Values estimated by a neural network (not calculations).

ML-r2SCAN meta-GGA run on trigonal Na2Mg3Pb2(20-21) surface in P-3m1 finished: work function = 3.08 eV
ML-r2SCAN meta-GGA run on orthorhombic Ba4SrHg2As7P(110) surface in Cmce finished: work function = 3.61 eV
ML-r2SCAN meta-GGA run on tetragonal NZn2Si2(105) surface in I4/mmm finished: work function = 4.36 eV
ML-r2SCAN meta-GGA run on orthorhombic Nb3GaC(130) surface in Cmcm finished: work function = 4.39 eV
ML-r2SCAN meta-GGA run on tetragonal Ni8Bi8SI(001) surface in P4 finished: work function = 4.64 eV
ML-r2SCAN meta-GGA run on orthorhombic Y6Ag5Sn(103) surface in Immm finished: work function = 3.32 eV
ML-r2SCAN meta-GGA run on orthorhombic Ni7Ge(010) surface in Cmcm finished: work function = 4.67 eV
ML-r2SCAN meta-GGA run on Ac4F in R-3m, (01-12) surface finished: work function = 2.68 eV